crystal  space group  method  electronic contribution to the dielectric constant
LiCrMo2O8  P-1  ML-r2SCAN+U and HSE06  3.74